ML estimates for known or invented materials

crystal  space group  theory  estimated Eg [eV]
orthorhombic B3C9Li4  Amm2  ML-r2SCAN meta-GGA  0.00